compound  symmetry  system  theory  remark  result
indium antimonide (InSb)  P63mc, No. 186  point defect Zr_In  an ML model of the study of a defect (r2SCAN+rVV10, against HSE06's band edges)  further charges may be stable  defect's formation energy in mid-gap, under the growth that favours it 1.77 eV
Mg3Nb6O11  P-3m1, No. 164  point defect V_Nb, in the growth regime where the defect forms most readily  ML-r2SCAN with HSE06 band edges  further charges may be stable  formation energy with Fermi level in mid gap 3.20 eV
Na2HgGe2S6  Cc  Ge on Na's site, in the growth that favours it most  ML-r2SCAN+rVV10 with HSE06 band edges  further charges may be stable  formation energy with Fermi level in mid gap 0.99 eV
NiMo2O7  P21  Al on Ni's site, in the growth that favours it most  ML-r2SCAN with HSE06 band edges  further charges may be stable  formation energy with Fermi level in mid gap 0.24 eV